Estimates, from a fitted model

Columns: ML-estimated work function φ [eV]; ML-estimated thermal conductivity [W/(m K)]; ML-estimated melting temperature [K]; ML-estimated Debye temperature θ_D [K]; ML-estimated atomic volume Ω [Å³]
CuCNO, 5.28, 2.16, 583, 210, 14.0
Co0.8F0.2 [P6_3/mmc], 4.55, 31.8, 1504, 391, 11.2
TlBi0.53Sb0.47Te2, 4.75, 0.80, 889, 158, 33
HfSbBr, 4.05, 2.46, 1329, 168, 29
LiN, 3.71, 26.5, 856, 576, 9.3
Rb2CsMoF6 [Fm-3m], 3.10, 1.07, 1061, 217, 20
KBi0.6Sb0.4Te2, 4.40, 0.56, 972, 163, 36
Y0.92Er0.08W6, 3.61, 27.5, 2879, 316, 17.4
Mg1.6Sn0.4N2, 4.12, 10.2, 1765, 647, 11.4
KNi2As2, 1.55, 12.2, 1161, 213, 19.9
CH5N2SnBr2.82I0.18, 4.93, 1.06, 485, 162, 17.8
Pt2Si0.85Ge0.15, 5.20, 45.0, 1552, 265, 15.1
NdGa6, 4.00, 20.4, 946, 298, 19.7
Ta0.96Nb0.04C0.994, 4.05, 53, 4024, 598, 11.0
NaSi0.93Ge0.07, 3.42, 1.35, 806, 321, 24
TlBi0.37Sb0.63Te2, 4.77, 0.80, 872, 161, 33
CeFe4Si12, 4.49, 7.5, 1590, 657, 13.7
Ba0.1Cd0.9S [P6_3mc], 4.83, 2.71, 1547, 211, 25
Cs2RbCaF6, 4.36, 0.95, 961, 221, 21
ZrS0.3Se1.7, 5.31, 4.39, 1545, 225, 25
Ce2Ni3B4Ru2, 3.29, 6.5, 1690, 397, 12.5
SiAs4, 4.86, 4.69, 840, 261, 22
Co5Si0.64As0.36B2, 4.69, 8.8, 1517, 478, 9.7
CaBr6, 5.40, 0.73, 422, 119, 34
Tb0.56La0.44RhIn5, 4.00, 41.9, 1394, 239, 23
Ba2NiN2, 2.24, 2.19, 1373, 239, 22
Rb0.15Cs0.85, 1.99, 18.7, 303, 42.2, 108
Zn2Se3O7.76S0.24, 5.63, 1.50, 859, 285, 14.1
TmGa3C3, 3.58, 8.7, 1713, 515, 13.0
Si2Sb2O, 4.62, 4.62, 983, 224, 24
Sn0.96Mn0.04O2, 5.76, 60, 2062, 549, 11.8
Gd0.1V0.9, 3.69, 13.5, 1725, 345, 15.5